Surrogate-model predictions for possibly hypothetical materials

- CuAu(101) on a LiGaO2(010) substrate: ML-r2SCAN+rVV10 with HSE06 band edges electron barrier 1.99 eV
- orthorhombic Cs4 Ge1 O4 (Cmcm, #63), antimony at the germanium position (Sb_Ge): ML-r2SCAN with HSE06 band edges (remark: further charges may be stable) transition level above valence band (0/-1) 3.23 eV
- a-SiO2/a-HfO2 heterostructure with a ternary oxide interlayer of 75 cation% Mg and 25 cation% Al: ML-r²SCAN (remark: a learned potential made the glass; this method failed a lab check; the HfO2 is largely crystalline) threshold shift -0.254 V
- tetragonal Ge1 Te1 Y1(100) surface (P4/nmm, #129): ML-r2SCAN+rVV10 work function 4.30 eV
- monoclinic barium molybdenum oxide (Ba3MoO6) (C2/m, #12): ML-r²SCAN static dielectric constant 35.4
- In2Bi15S8 (P-3m1): ML-HSE predicted band gap 0.00 eV
- Ti2AlN/GaN(000-1) contact: ML-r²SCAN interface energy -1.85 J/m²
- orthorhombic zirconium titanium carbide (ZrTiC) (Imma, #74), (001) surface: ML-r²SCAN surface energy 2.06 J/m²
- Y3Hf on amorphous HfO2: ML-r²SCAN (remark: a learned potential made the glass; this method failed a lab check) effective work function 3.31 eV
- Mo(111) contact to single-layer HfSe2: ML-r2SCAN+rVV10 with HSE06 band edges (remark: this method failed a lab check) electron barrier 0.21 eV
- KxNa1−xTaO3 (x = 0.5)/SrHfxTi1−xO3 (x = 0.25) heterostructure on NdScO3(001): an ML model of a dielectric-dependent hybrid + spin-orbit coupling (remark: this method failed a lab check) hole barrier from the first layer into the second -0.14 eV
- rhombohedral zinc lead fluoride (ZnPbF6) (R-3, #148), (0001) surface, from the bulk band edges: ML-r²SCAN ionization energy 10.72 eV
- orthorhombic zirconium carbide (Zr3C2) (Fddd, #70): ML-r²SCAN formation energy -0.89 eV per atom
- hexagonal S8 Si1 W3 (P-6m2, #187): ML-HSE electronic permittivity 9.4
- IrPt4ZnGe (P4/mmm): ML-r²SCAN formation energy -0.33 eV per atom
- tetragonal scandium hafnium tantalum sulfide (Sc2HfTa2S) (P4/nmm, #129), (001) surface: ML-r²SCAN work function 2.83 eV
- Hf3O3N2 (Cm), Mn on Hf's site: ML-r2SCAN with HSE06 band edges (remark: further charges may be stable) transition level above valence band (+1/0) 0.63 eV
- monoclinic Cl9 I3 Np2 Tl4 (C2/m, #12): ML-r2SCAN+rVV10 electron effective mass 18.4 electron masses
- cubic calcium tin fluoride (CaSnF6) (Fm-3m, #225), antimony at the tin position (Sb_Sn): ML-HSE (remark: further charges may be stable) transition level above valence band (+1/0) 5.71 eV
- AgPt gate on amorphous ZrO2, interfacial oxygen 4.5 nm⁻²: ML-r²SCAN (remark: a learned potential made the glass) unrelaxed work of separation 2.51 J/m²
- Ia-3 Dy2O3(110) on P63/m Ba4Ta2O9(10-12): ML-r2SCAN+rVV10 with HSE06 band edges (remark: 4f levels left out) valence offset (film less substrate) 0.11 eV
- orthorhombic strontium magnesium arsenide (Sr2MgAs2) (Cmc2_1, #36), selenium at the arsenic position (Se_As): ML-HSE (remark: further charges may be stable) transition level above valence band (+1/0) 1.83 eV
- trigonal hafnium vanadium iodide (HfVI6) (P-31m, #162): ML-r2SCAN+D4 formation energy -0.97 eV per atom
- Zn0.5625Cd0.4375Se0.375Te0.625/In0.0625Al0.3125Ga0.625Sb on GaAs(001): ML-HSE06 + spin-orbit coupling (remark: this method failed a lab check) hole barrier from the first layer into the second -0.96 eV